| Formula | Symmetry | Case | Functional | Frequency below which heat is carried (50%) [cm-1] |
|---|---|---|---|---|
| IrSe2Cl | C2/m, No. 12 | calculated at 300 K | ML-r2SCAN meta-GGA | 53.1 |
| Rb2V4Cr5CuO22 | P-1, No. 2 | calculated at 300 K | ML-r2SCAN+U | 57.5 |